| crystal | method | remark | work of separation W_sep [J/m2] |
|---|---|---|---|
| NiAl(110) on K-ended KMgF3(001) (cubic perovskite structure) | ML-r²SCAN+rVV10 | this method failed a lab check | 0.35 |
| W(110) on top of BaWO4(101) | ML-r²SCAN+rVV10 | this method failed a lab check | 0.71 |
| Ru(0001) on top of anatase-type TiO2(101) | ML-r²SCAN+rVV10 | this method failed a lab check | 1.32 |
| Mo(110) on La-ended La2SiO5(010) (X1 oxyorthosilicate structure) | ML-r²SCAN+rVV10 | this method failed a lab check | 1.34 |